Task: estimate the ML-r²SCAN result for amorphous Si₂₄.₂Al₉.₆Mg₁.₈O₆₄.₅ (remark: a learned potential made the glass).
Answer: E_form -2.95 eV atom⁻¹